Crystal	Symmetry	Case	Method	Remark	Result
La2ScAlO6	P2_1/c	Mg replacing Al (Mg_Al), defect formation energy minimized over growth conditions	ML-r2SCAN with HSE06 band edges	further charges may be stable	formation energy with Fermi level in mid gap -0.91 eV
crystalline VC/a-Al2O3	-	-	ML-r2SCAN	a learned potential made the glass	unrelaxed work of separation 0.85 J/m²